Machine-learning estimates for materials that may not exist (not calculations):

Calculations on SiB2S3(211) in Im-3, cubic (from the bulk band edges) with ML-r2SCAN+rVV10 yield a VBM depth below vacuum of 5.67 eV. Calculations on Ga4Y2K(201) in Pnma, orthorhombic with ML-DFT (r2SCAN) yield a vacuum work function of 3.06 eV. Calculations on TiPbGeO5 in P-1, triclinic (temperature: 300) with ML-DFT (r2SCAN) yield an average LTC at room temperature excluding isotope scattering, from r2SCAN Boltzmann transport calculations of 2.33 W/(m K). With ML-r2SCAN+rVV10 with HSE06 band edges, we obtain for cubic YH2 (111)/tetragonal ZnSnP2 (110) (remark: this method failed a lab check) an electron injection barrier of 0.77 eV. With ML-r2SCAN with HSE06 band edges, we obtain for the GaAs (100)–Pt3Pb interface (remark: this method failed a lab check) an electron injection barrier of 0.72 eV. With ML-hybrid DFT (HSE06), we obtain for Pt2ScLuSb2 in P-4m2, tetragonal an estimated band gap of 0.72 eV. With ML-r2SCAN+U, we obtain for cupric ferrite in Imma, orthorhombic (remark: without LO-TO splitting) a highest-frequency Γ mode without LO–TO splitting of 679 cm^-1. Calculations on Si16.3Y10.2Mg8.7Ti2.7O62 glass with ML-DFT (r2SCAN) (remark: a learned potential made the glass) yield a formation energy per atom (ΔEf) of -3.21 eV per atom. Calculations on Hf on Te's site in CdTe in P63mc with ML-hybrid DFT (HSE06) (remark: further charges may be stable) yield a trap level Et − Ev (+/0) of 0.87 eV. With ML-r2SCAN+rVV10, we obtain for Hf19.7Si13.7O66.7 glass (remark: a learned potential made the glass) a mass density (ρ) of 6.32 g/cc. With ML-r2SCAN+rVV10, we obtain for Rb4VSiSnGe in R-3m, rhombohedral a hole mass of 2.26 m₀. Calculations on Ir6NiW5 in Immm, orthorhombic with ML-DFT (r2SCAN) yield an intraband plasma frequency of 3.98 eV. Calculations on Cu4LaCs4Sb3Te4Se8 in R3m, rhombohedral with ML-r2SCAN+rVV10 yield a bulk modulus of 32.1 GPa. Calculations on the GaAs0.1875Sb0.8125/AlP heterojunction on a (001) InP substrate with ML-HSE06 with spin–orbit coupling (remark: this method failed a lab check) yield a CBO (AlP − GaAs0.1875Sb0.8125) of -0.48 eV. Calculations on the 4H-SiC (0001)–Nb3Ge interface with ML-r2SCAN with HSE06 band edges (remark: this method failed a lab check) yield an electron injection barrier of 0.95 eV. With ML-DFT (r2SCAN), we obtain for Ti2ON2 in P1 a low-frequency dielectric constant of 49.7. Calculations on β-Al0.75In0.25GaO3/β-Al1.25Ga0.75O3 on β-In0.25Ga1.75O3(001) with an ML model of a dielectric-dependent hybrid with spin–orbit coupling (remark: this method failed a lab check) yield a VBO (β-Al0.75In0.25GaO3 − β-Al1.25Ga0.75O3) of 0.16 eV. Calculations on Sr2Ho2CuRe4 in P321 with ML-DFT (r2SCAN) (remark: without LO-TO splitting) yield a highest-frequency Γ mode without LO–TO splitting of 244 cm^-1. Calculations on Mg3Rh4Ga in R-3m with ML-DFT (r2SCAN) yield an intraband plasma frequency of 6.17 eV. With ML-hybrid DFT (HSE06), we obtain for K5Fr2O2Br3 in I4/mmm, tetragonal an estimated band gap of 2.02 eV. With ML-r2SCAN+rVV10, we obtain for Sr12SiGe2Te6(101) in Pnma, orthorhombic a surface formation energy of 0.60 J m⁻². With ML-hybrid DFT (HSE06), we obtain for a Ge-for-Sb substitution in InCdSbTe in R3m, rhombohedral (remark: further charges may be stable) a trap level Et − Ev (0/-) of 0.02 eV. Calculations on Ti2TaSi(010) in Cmmm, orthorhombic with ML-RPBE yield a ΔE_ads(CO) at the RPBE level of -2.40 eV. With ML-r2SCAN+rVV10 with HSE06 band edges, we obtain for InSe monolayer/TaN (100) (remark: this method failed a lab check) an electron injection barrier of 0.59 eV. Calculations on a dilute Ni solute in elemental ruthenium in P6_3/mmc, hexagonal with ML-DFT (r2SCAN) yield a solution energy E_sol (elemental solute reference) of 0.51 eV. Calculations on CoTi2Si2 in P4/mbm, tetragonal with ML-DFT (r2SCAN) yield an intraband plasma frequency of 2.20 eV. Calculations on amorphous Si76Y24 oxynitride with 57% N with ML-r2SCAN+rVV10 (remark: a learned potential made the glass) yield a Young's modulus of 150 GPa. Calculations on Mn3ZrLi2Na6S12 in P2/c, monoclinic with ML-r2SCAN+rVV10 yield an estimated band gap of 0.33 eV. Calculations on the Al0.4375Ga0.5625P0.6875Sb0.3125/Al0.125Ga0.875As heterojunction on a (001) In0.125Ga0.875As substrate with ML-HSE06 with spin–orbit coupling (remark: this method failed a lab check) yield a CBO (Al0.125Ga0.875As − Al0.4375Ga0.5625P0.6875Sb0.3125) of -0.17 eV. Calculations on Cu4Ge in P2_13, cubic with ML-DFT (r2SCAN) yield a room-temperature resistivity of 25.3 uOhm cm. With ML-DFT (r2SCAN), we obtain for Y2PtPa in P4/mmm, tetragonal an intraband plasma frequency of 3.61 eV. Calculations on cubic ZnGa2O4 (111)/orthorhombic Rb2ZnCl4 (001) with ML-r2SCAN+rVV10 (remark: this method failed a lab check) yield a work of separation per unit area of 1.12 J m⁻².